Machine-learning estimates, not calculations

A B(Mg)-Be(Mg) pair in MgO was studied in estimated HSE06, where its binding energy Eb for (B(Mg)-Be(Mg))^+ from B(Mg)^+ + Be(Mg)^0 (positive means attraction) equals 0.75 eV.
A Si(O)-Be(i) pair in monoclinic Ga2O3 was studied in surrogate HSE06, where its binding energy Eb for (Si(O)-Be(i))^2+ from Si(O)^0 + Be(i)^2+ (positive means attraction) equals 0.41 eV.
Within ML-predicted HSE06, a V(N)-C(i) pair in AlN is found to have a binding energy Eb for neutral pair from neutral constituents (positive means attraction) of 3.65 eV.
A B(Ga)-Ba(Ga) pair in GaAs was studied in surrogate HSE06, where its binding energy Eb for Fermi level at the conduction band minimum (positive means attraction) equals 0.42 eV.
A Cu(Al)-Ta(Al) pair in α-Al2O3 (space group R-3c) was studied in surrogate HSE06, where its binding energy Eb for (Cu(Al)-Ta(Al))^3- from Cu(Al)^2- + Ta(Al)^- (positive means attraction) equals -0.12 eV.
Within estimated HSE06, a Ge(Si)-P(Si) pair in Si is found to have a binding energy Eb for (Ge(Si)-P(Si))^+ from Ge(Si)^0 + P(Si)^+ (positive means attraction) of -0.01 eV.
W on Zr's site next to interstitial Li in monoclinic ZrO2 (space group P21/c) was studied in surrogate HSE06, where its binding energy Eb for (W(Zr)-Li(i))^2- from W(Zr)^- + Li(i)^- (positive means attraction) equals 0.51 eV.
Within ML-HSE06, a Cd(Cu)-Sc(Cu) pair in cuprite Cu2O is found to have a binding energy Eb for neutral pair from neutral constituents (positive means attraction) of 0.5 eV.
Within estimated HSE06, a Na(Hf)-N(i) pair in HfO2 (space group Pca21) is found to have a binding energy Eb for neutral pair from neutral constituents (positive means attraction) of 4.39 eV.
A H(i)-Li(i) pair in GaN was studied in ML-HSE06, where its binding energy Eb for (H(i)-Li(i))^0 from H(i)^- + Li(i)^+ (positive means attraction) equals 1.02 eV.
A B(Si)-Pt(C) pair in 4H-SiC was studied in estimated HSE06, where its binding energy Eb for (B(Si)-Pt(C))^3+ from B(Si)^0 + Pt(C)^3+ (positive means attraction) equals 3.23 eV.
Within ML-predicted HSE06, Sb on Si's site next to Zr on Si's site in zinc-blende SiGe (space group F-43m) (an ordered alloy) is found to have a binding energy Eb for (Sb(Si)-Zr(Si))^+ from Sb(Si)^+ + Zr(Si)^0 (positive means attraction) of -0.03 eV.